| Formula | Theory | Remark | Φ$_{Bn}$ [eV] |
|---|---|---|---|
| AlN(000$\bar{1}$)/ZrZn interface | ML-r2SCAN with HSE06 band edges | this method failed a lab check | 1.95 |
| Si(001)/Co$_{2}$Si interface, with H segregation | ML-r2SCAN with HSE06 band edges | this method failed a lab check | 0.61 |
| NiZn on SiGe(110) | ML-r2SCAN with HSE06 band edges | this method failed a lab check | 0.63 |
| Hf2Si on β-Ga2O3(100) | ML-r2SCAN with HSE06 band edges | this method failed a lab check | 0.07 |